Estimates from a network trained on simulations (not simulated directly)

When In₁₃Sb₃ in Amm2, no. 38 is calculated with ML-r²SCAN, the product of resistivity and electron mean free path along the most favourable axis is 15.1 ×10⁻¹⁶ Ω m².
We ran ML-r²SCAN on Rh₄SnSb₃ in Pm, no. 6 and found that its product of resistivity and electron mean free path along the most favourable axis is 16.0 ×10⁻¹⁶ Ω m².
When Sc2La3Cd2 in C2/m is calculated with ML-r²SCAN, the product of resistivity and electron mean free path along the most favourable axis is 21.2 ×10⁻¹⁶ Ω m².
We ran ML-r²SCAN on SrCaIn10Ag4 in R-3m and found that its product of resistivity and electron mean free path along the most favourable axis is 16.1 ×10⁻¹⁶ Ω m².
We ran ML-r²SCAN on W₂RhNi₉ in P4/mmm, no. 123 and found that its product of resistivity and electron mean free path along the most favourable axis is 13.7 ×10⁻¹⁶ Ω m².
We ran ML-r2SCAN+rVV10 on La8In5Sn2Bi7 in R3m and found that its product of resistivity and electron mean free path along the most favourable axis is 87 ×10⁻¹⁶ Ω m².
When ZrCu₂Sc₉ in P6/mmm, no. 191 is calculated with ML-r²SCAN, the product of resistivity and electron mean free path along the most favourable axis is 26.3 ×10⁻¹⁶ Ω m².
We ran ML-r2SCAN+rVV10 on K₄AuPa₃Se₈ in R3̄m, no. 166 and found that its product of resistivity and electron mean free path along the most favourable axis is 120 ×10⁻¹⁶ Ω m².